# Surrogate-model predictions for known or invented materials (not first-principles results)

[ML-r2SCAN] monoclinic Hf₁₂Mg₃AuN₁₃ [P2/m, no. 10]: average linear thermal expansion coefficient at 300 K = 7.5 ppm/°C
[ML-r²SCAN, quasi-harmonic to first order] BaPr2MgSe5 [P63mc]: r²SCAN orientation-averaged coefficient of linear thermal expansion at 300 K = 14.8 ppm/°C
[ML-r²SCAN, quasi-harmonic to first order] Mn15Co18CuGe2 [C2/m]: r²SCAN orientation-averaged coefficient of linear thermal expansion at 300 K = 11.1 ppm/°C
[ML-r²SCAN, quasi-harmonic to first order] monoclinic Pb₃V₂O₈ [C2/c, no. 15]: r²SCAN orientation-averaged coefficient of linear thermal expansion at 300 K = 11.5 ppm/°C
[ML-r²SCAN, quasi-harmonic to first order] cubic La₂In₂Si₃ [Fd-3m, no. 227]: r²SCAN orientation-averaged coefficient of linear thermal expansion at 300 K = 12.7 ppm/°C
[ML-r²SCAN, quasi-harmonic to first order] trigonal Be₆Al₂O₉ [P-31m, no. 162]: r²SCAN orientation-averaged coefficient of linear thermal expansion at 300 K = 5.4 ppm/°C
[ML-r²SCAN+rVV10] monoclinic SrCu₂Bi₂ [P2₁/m, no. 11]: average linear thermal expansion coefficient at 300 K = 18.1 ppm/°C
[ML-r2SCAN] Rb12Ca3U9Nb4O46 [P-1]: average linear thermal expansion coefficient at 300 K = 9.5 ppm/°C
[ML-r²SCAN, quasi-harmonic to first order] orthorhombic Hf₃ZrNb₂Al₂ [Pmmm, no. 47]: r²SCAN orientation-averaged coefficient of linear thermal expansion at 300 K = 7.3 ppm/°C
[ML-r²SCAN+rVV10] triclinic Lu₃Sc₂Al₅Se₅S₁₀ [P1, no. 1]: average linear thermal expansion coefficient at 300 K = 6.8 ppm/°C
[ML-r²SCAN, quasi-harmonic to first order] CrAu8In2 [Immm]: r²SCAN orientation-averaged coefficient of linear thermal expansion at 300 K = 18.2 ppm/°C
[ML-r²SCAN, quasi-harmonic to first order] tetragonal Tm₂Sb [P4/nmm, no. 129]: r²SCAN orientation-averaged coefficient of linear thermal expansion at 300 K = 11.4 ppm/°C
[ML-r2SCAN] tetragonal BaLa₃Ga₃Co₄N [P4/nmm, no. 129]: average linear thermal expansion coefficient at 300 K = 12.7 ppm/°C
[ML-r²SCAN+rVV10, quasi-harmonic to first order] tetragonal Ca₂SiO₄ [I-42d, no. 122]: r²SCAN orientation-averaged coefficient of linear thermal expansion at 300 K = 3.8 ppm/°C
[ML-r²SCAN, quasi-harmonic to first order] tetragonal CaHf₁₂Sc₂In₃ [I4cm, no. 108]: r²SCAN orientation-averaged coefficient of linear thermal expansion at 300 K = 8.6 ppm/°C
[ML-r²SCAN, quasi-harmonic to first order] AlSnF7 [C2221]: r²SCAN orientation-averaged coefficient of linear thermal expansion at 300 K = 16.0 ppm/°C
[ML-r²SCAN, quasi-harmonic to first order] rhombohedral TiB₂C [R-3m, no. 166]: r²SCAN orientation-averaged coefficient of linear thermal expansion at 300 K = 5.7 ppm/°C
[ML-r²SCAN, quasi-harmonic to first order] cubic La₃InO [Pm-3m, no. 221]: r²SCAN orientation-averaged coefficient of linear thermal expansion at 300 K = 10.4 ppm/°C
[ML-r²SCAN, quasi-harmonic to first order] V3Cr3Mo2 [Ia-3d]: r²SCAN orientation-averaged coefficient of linear thermal expansion at 300 K = 7.8 ppm/°C
[ML-r²SCAN, quasi-harmonic to first order] orthorhombic KSnO₃ [Imma, no. 74]: r²SCAN orientation-averaged coefficient of linear thermal expansion at 300 K = 12.7 ppm/°C
[ML-r²SCAN, quasi-harmonic to first order] orthorhombic Te₃Hf [Pmmn, no. 59]: r²SCAN orientation-averaged coefficient of linear thermal expansion at 300 K = 16.4 ppm/°C
[ML-r²SCAN, quasi-harmonic to first order] YOsCo [Imma]: r²SCAN orientation-averaged coefficient of linear thermal expansion at 300 K = 8.8 ppm/°C
[ML-r²SCAN+rVV10, quasi-harmonic to first order] trigonal Pb₂HoS₃ [P-3m1, no. 164]: r²SCAN orientation-averaged coefficient of linear thermal expansion at 300 K = 16.7 ppm/°C
[ML-r²SCAN, quasi-harmonic to first order] MgRh2O4 [Pnma]: r²SCAN orientation-averaged coefficient of linear thermal expansion at 300 K = 8.1 ppm/°C
[ML-r2SCAN] rhombohedral Co₂SrO₄ [R-3, no. 148]: average linear thermal expansion coefficient at 300 K = 5.8 ppm/°C
[ML-r²SCAN, quasi-harmonic to first order] trigonal K₃Rb₂F₄ [P-3m1, no. 164]: r²SCAN orientation-averaged coefficient of linear thermal expansion at 300 K = 33.5 ppm/°C
[ML-r2SCAN] tetragonal Na₂MgGeS₄ [I-4, no. 82]: average linear thermal expansion coefficient at 300 K = 14.1 ppm/°C
[ML-r²SCAN, quasi-harmonic to first order] cubic Nb₃Al₂Cr₃W₂C₂ [P4₁32, no. 213]: r²SCAN orientation-averaged coefficient of linear thermal expansion at 300 K = 6.2 ppm/°C
[ML-r²SCAN, quasi-harmonic to first order] MnNi [Fd-3m]: r²SCAN orientation-averaged coefficient of linear thermal expansion at 300 K = 11.2 ppm/°C
[ML-r²SCAN, quasi-harmonic to first order] cubic Y₂Tc₂O₇ [Fd-3m, no. 227]: r²SCAN orientation-averaged coefficient of linear thermal expansion at 300 K = 7.6 ppm/°C
[ML-r²SCAN, quasi-harmonic to first order] monoclinic Sc₅Ti₁₅Si₆N₃₀ [C2/m, no. 12]: r²SCAN orientation-averaged coefficient of linear thermal expansion at 300 K = 6.6 ppm/°C
[ML-r2SCAN] IrC [F-43m]: average linear thermal expansion coefficient at 300 K = 2.6 ppm/°C